Q: What does ML-r²SCAN give for the Al₂O₃–largely disordered CdZr interface (remark: a learned potential made the glass)?
A: The W_sep (unrelaxed) is 2.5 J/m².

Q: What does ML-r²SCAN give for TiInSbSeO₇ (P312)?
A: The estimated band gap Eg is 1.8 eV.

Q: What does ML-r2SCAN+U give for the lithium manganese hafnium oxide Li₂MnHfO₄ (I-4m2)?
A: The electron band mass is 0.6 m0.

Task: estimate the ML-r2SCAN+rVV10 result for Cs₂Ca₂SbAs (P-31m).
Answer: bulk modulus B0 21 GPa